Estimated by a model fitted to DFT

surrogate r2SCAN+rVV10 predicts that trigonal Ni₂In₃(101̄0)/cubic PbS(100) (remark: this method failed a lab check: work of separation) has a work of separation of 1.11 J/m².

surrogate r2SCAN+rVV10 predicts that rhombohedral Bi(0001)/hexagonal ZrB₂(112̄0) has a work of separation of 1.38 J/m².

surrogate r2SCAN+rVV10 predicts that orthorhombic ZrGe₂(010)/tetragonal CaHCl(001) (remark: this method failed a lab check: work of separation) has a work of separation of 0.74 J/m².

surrogate r2SCAN+rVV10 predicts that cubic Fe(111)/cubic VRh₃(111) has a work of separation of 4.28 J/m².

surrogate r2SCAN+rVV10 gives Pnnm CaBr2(010) on I-42m Cu2HgSiTe4(001) a work of separation of 0.26 J/m².

surrogate r2SCAN+rVV10 predicts that hexagonal Y₅Ge₃(0001)/hexagonal Tc(0001) has a work of separation of 3.14 J/m².

surrogate r2SCAN+rVV10 gives cubic Na(110)/rhombohedral SrZrN₂(101̄4) (remark: this method failed a lab check: work of separation) a work of separation of 0.49 J/m².

surrogate r2SCAN+rVV10 gives orthorhombic HfGe₂(010)/cubic La₂Zr₂O₇(110) (remark: this method failed a lab check: work of separation) a work of separation of 1.59 J/m².

surrogate r2SCAN+rVV10 predicts that Fm-3m Co2MnGa(110) on Ibam Ba2ZnAs2(010) (remark: this method failed a lab check: work of separation) has a work of separation of 1.27 J/m².

surrogate r2SCAN+rVV10 predicts that Pnma CuSbS2(001) on Cc Ga2S3(010) has a work of separation of 0.53 J/m².

surrogate r2SCAN+rVV10 predicts that hexagonal AlN(0001)A/monoclinic Ba₂TiO₄(010) has a work of separation of 1.52 J/m².

surrogate r2SCAN+rVV10 predicts that hexagonal Ti₃Al(0001)/cubic HoHg(110) has a work of separation of 2.81 J/m².

surrogate r2SCAN+rVV10 gives cubic Nb₃Sn(100)/tetragonal Cu₂ZnSnS₄(001) (remark: this method failed a lab check: work of separation) a work of separation of 2.88 J/m².

surrogate r2SCAN+rVV10 gives tetragonal InGaP₂(001) [zincblende (100)]/orthorhombic LaOS(201) a work of separation of 0.89 J/m².

surrogate r2SCAN+rVV10 predicts that P63/mmc Tc(10-11) on Fd-3m YNi2(100) has a work of separation of 4.1 J/m².

surrogate r2SCAN+rVV10 gives rhombohedral RbTbSe₂(112̄0)/trigonal Li₂CeN₂(0001) a work of separation of 0.66 J/m².

surrogate r2SCAN+rVV10 predicts that hexagonal NbSi₂(101̄0)/cubic LaPt₂(110) has a work of separation of 3.4 J/m².

surrogate r2SCAN+rVV10 predicts that hexagonal LiNbO₂(0001)/SiO₂(101) [I4̄2d] has a work of separation of 1.52 J/m².

surrogate r2SCAN+rVV10 gives hexagonal ZrTe(101̄0)/cubic YPt₂(100) a work of separation of 1.52 J/m².

surrogate r2SCAN+rVV10 predicts that tetragonal ZnIn₂Se₄(100)/tetragonal BaMoO₄(001) has a work of separation of 0.22 J/m².

surrogate r2SCAN+rVV10 gives rhombohedral Y₂C(101̄4)/cubic LiGa(110) a work of separation of 1.5 J/m².

surrogate r2SCAN+rVV10 gives P4/nmm CaHCl(001) on P43212 Cu2S(100) a work of separation of 0.3 J/m².

surrogate r2SCAN+rVV10 gives orthorhombic Nb₂B₃(010)/cubic SiC₂N₄(110) (remark: this method failed a lab check: work of separation) a work of separation of 1.22 J/m².

surrogate r2SCAN+rVV10 predicts that tetragonal CoPt(100)/tetragonal SrNb₄O₆(001) has a work of separation of 1.83 J/m².

surrogate r2SCAN+rVV10 predicts that tetragonal ZrH₂(101)/hexagonal BN(0001) (remark: this method failed a lab check: work of separation) has a work of separation of 0.38 J/m².

surrogate r2SCAN+rVV10 predicts that I4/mmm SrGa4(101) on P63/mmc CuS(0001) has a work of separation of 1.51 J/m².

surrogate r2SCAN+rVV10 gives cubic HfO₂(110)/cubic BaF₂(110) a work of separation of 1.08 J/m².

surrogate r2SCAN+rVV10 gives tetragonal Ti₅Si₄(001)/cubic Cu₁₅Si₄(100) a work of separation of 3.66 J/m².

surrogate r2SCAN+rVV10 gives Cd(0001) deposited on MgB-ended MgB₂(101̄4) (remark: this method has passed no lab check, and failed one on pairs that react) a work of separation of 1.38 J/m².

surrogate r2SCAN+rVV10 predicts that cubic ZrB₁₂(100)/cubic Cs₂PbCl₆(100) (remark: this method failed a lab check: work of separation) has a work of separation of 0.55 J/m².

surrogate r2SCAN+rVV10 gives tetragonal TaO₂(110)/orthorhombic PdGe(101) a work of separation of 1.32 J/m².

surrogate r2SCAN+rVV10 predicts that hexagonal TiSe(101̄0)/tetragonal CuGaSe₂(110) (remark: this method failed a lab check: work of separation) has a work of separation of 0.51 J/m².